Surrogate-model predictions

[ML-HSE06] zinc-blende ZnTe, Cl atom occupying a Te site paired with a H interstitial: binding energy associated with Cl_Te(+1) + H_i(-1) → Cl_Te–H_i(0) = 1.1 eV
[ML-estimated HSE06] zinc-blende InP, complex of substitutional B on the In sublattice and O on the P site (remark: shallow levels aren't counted): energy of the +1/0 transition above the valence band top = 1.22 eV